{"compound": "NiPt2O6", "space_group": "P42/mnm", "system": "(211) surface", "method": "ML-r2SCAN+U+rVV10", "workfunction [eV]": 6.68}